ML-DFT-r2SCAN gives Pt3Mn on amorphous ZrO2 (remark: a learned potential made the glass) a unrelaxed work of separation of 1.70 J/m².